Approximate values: calculated results with some random noise added.

Going by approximate HSE06, the metastable trap depth Ec − Et (+3/+2) for N_{O}–Ga_{Ge} in rutile GeO2 (remark: Ga_Ge–N_O(+3) has rearranged away from the named sites) should be 1.77 eV.
In the approximate r²SCAN+rVV10 description of the single-layer ZrSe3/Pd(111) interface (remark: the sheet didn't stay whole), the rigid work of separation is 1.35 J/m2.
With the approximate HSE06 + spin-orbit coupling functional, the ΦBn shift for In substituting for Si in plane 4 (site 8, 4 Si neighbors) at the a-Ti0.50Si0.50/Si interface, wide sample 9 works out to about 0.34 eV.
For interstitial Na at the Si0.75Ge0.25/Si(110) interface (1.19×10¹⁴ per cm²) (remark: the alloy is an ordered stand-in), the relative energy of an interstitial in bulk silicon (main interface site as zero) at the approximate HSE06 level of theory is about 0.1 eV.
Next is N_{i}–S_{N} in AlN (remark: the host may rearrange around S_N–N_i(-2)), where approximate HSE06 puts the trap level Et − Ev (0/-2) at 4.54 eV.
The conduction band offset of MoSeS with respect to BiTeCl that approximate r²SCAN+rVV10 with HSE06 band edges assigns to a MoSeS/BiTeCl heterobilayer is 0.8 eV.
Method: approximate HSE06; property: trap depth Ec − Et (+1/0); structure: Mg_{B}–C_{N} in c-BN; value: about 5.40 eV.
For a substitutional indium impurity at the amorphous-Hf0.50Si0.50-on-Si contact (sample 3, atomic plane 2, Si site 2, first shell of 1 Hf and 4 Si), approximate HSE06 + spin-orbit coupling gives the segregation energy relative to the bulk as about -1.61 eV.
With the approximate r²SCAN functional, the segregation energy from bulk Si for substitutional Te on the Si site at the GaP/Si(001) interface (1.69×10¹⁴ per cm²) works out to about -0.24 eV.
The entry for V_{O}–Sn_{Si} in alpha-quartz SiO2 records the approximate r²SCAN metastable trap level Et − Ev (+1/0) as about 0.51 eV.
